ML-RPBE gives a (010)-oriented surface of Sr8C3N8 [C2/m] an OH adsorption energy (RPBE) of -1.8 eV.